# ML estimates for possibly hypothetical materials

P-421m BaSe3(001) with a F-43m GaP(110) overlayer
functional: ML-r²SCAN+rVV10
remark: this method failed a lab check
work of separation: 0.62 J/m²

P63/mmc LaSeF(10-12) with an I4/mmm Pt2Si(101) overlayer
functional: ML-r²SCAN+rVV10
remark: this method failed a lab check
work of separation: 1.13 J/m²